All results below come from a machine-learned surrogate that estimates what the named method would give; none is a calculation or measurement. Some random noise has been added.

Question: For Au at an interstitial site at the plane of contact between Y5Ge3 (Mn5Si3 type) and Si(111) (remark: an idealized interface), what is the interface segregation energy in ML-estimated r2SCAN? Answer: -2.90 eV.
Evaluating the segregation energy (best interface site versus semiconductor bulk, negative values favour pile-up) for the Mg_Si substitutional defect at the boundary between Si(001) and a film of YZn (relaxed from COD 1541248) (remark: an idealized interface) with ML-estimated r2SCAN gives -2.7 eV.
System: interstitial Co at the buried interface of Ru (hcp)-covered Si(110) (remark: an idealized interface); functional: ML-estimated r2SCAN; interfacial dopant segregation energy: about -3.07 eV.
Result for interstitial Zn at the interface that Si(111) forms with Ni3Sb (remark: an idealized interface), ML-estimated r2SCAN level, best-site segregation energy (interface minus semiconductor interior): -2.23 eV.
For the segregation energy (best interface site versus semiconductor bulk, negative values favour pile-up) of a single Fe interstitial at the interface between VGe2 and SiGe(110) (remark: an idealized interface), ML-estimated r2SCAN yields -2.70 eV.
With exchange and correlation described by ML-estimated r2SCAN, the interface segregation energy (referenced to the dopant inside the semiconductor, negative if the best interface site attracts it) for the N-on-Si substitution sitting between the CaGe film and the Si(110) surface (remark: an idealized interface) is about -2.59 eV.
